Estimates from a network trained on simulations for known or invented materials (not simulated directly).

SmAu2P2S7 (space group C2, monoclinic) by ML-r²SCAN+rVV10 -> frequency of the highest longitudinal optical (LO) mode at the Γ point 619 cm-1